Output of a DFT surrogate (not first-principles results):

NbO₂Br (P4₂/m) was studied in ML-DFT (r2SCAN), where its electronic permittivity by r2SCAN equals 4.92.
Within ML-DFT (r2SCAN), Zn₃Mg₈AsF₂₇ (P-3c1) is found to have an electronic permittivity of 2.11.
Within ML-DFT (r2SCAN), B₂CN₂ (P3m1) is found to have an electronic permittivity by r2SCAN of 5.84.
Within ML-DFT (r2SCAN), AgAlSi2As4 (I-4) is found to have an electronic permittivity by r2SCAN of 11.6.
Within ML-DFT (r2SCAN), Sr₆N₃IBr₂ (P-3m1) is found to have an electronic permittivity by r2SCAN of 4.63.
Within ML-r²SCANh, AlScYLaO₆ (P2₁) is found to have an electronic permittivity of 4.13.
Li2Zn6SnHg4Se13 (Cc) was studied in ML-DFT (r2SCAN), where its electronic permittivity by r2SCAN equals 7.54.
Within ML-HSE06, on the structure from r²SCAN+U, SnHfMn₂O₆ (R3) is found to have an electronic permittivity in HSE06 of 4.13.
Within ML-hybrid DFT (HSE06), AgCsB₂Te₂Se₂ (C2/c) is found to have an electronic permittivity of 5.15.
Within ML-r²SCAN and r²SCAN+rVV10, ZnAl₆Sb₁₀ (Cmcm) is found to have an electronic permittivity of 14.5.
Within ML-DFT (r2SCAN), Al3O3(PO4) (R3m) is found to have an electronic permittivity by r2SCAN of 2.74.
Within ML-DFT (r2SCAN), RhTh₃Y₇S₃O₂₁ (Pc) is found to have an electronic permittivity by r2SCAN of 4.62.
V₃Zn₃O₈ (P-3m1) was studied in ML-HSE06, on the structure from r²SCAN+U, where its electronic permittivity equals 5.19.
Within ML-DFT (r2SCAN), ZrTeO4 (P21/c) is found to have an electronic permittivity by r2SCAN of 4.73.
Within ML-hybrid DFT (HSE06), A-site-ordered spinel Cr₄GaCuS₈ is found to have an electronic permittivity of 8.2.
Within ML-r²SCAN+U and HSE06, Fe₉Ca₄O₁₇ (P1) is found to have an electronic permittivity of 4.91.
Within ML-hybrid DFT (HSE06), GaCd₂CuSe₄ (I-42m) is found to have an electronic permittivity of 6.87.
Within ML-hybrid DFT (HSE06), NaSnBrF2 (Cmmm) is found to have an electronic permittivity of 3.28.
Within ML-r²SCAN+U and HSE06, CoCuSrH₆ (C2) is found to have an electronic permittivity of 5.12.
Hf4V2Fe4Te3O24 (C2) was studied in ML-r²SCAN+U and HSE06, where its electronic permittivity equals 4.41.
CeAgSe2 (P42/m) was studied in ML-hybrid DFT (HSE06), where its electronic permittivity equals 7.20.
Within ML-DFT (r2SCAN), CdGeAs2 (Pna21) is found to have an electronic permittivity of 14.0.
Zn₂GeO₄ (Fd-3m) was studied in ML-HSE06, on the structure from r²SCAN, where its electronic permittivity equals 3.79.
TiSe₂O₆ (R3) was studied in ML-hybrid DFT (HSE06), where its electronic permittivity equals 3.96.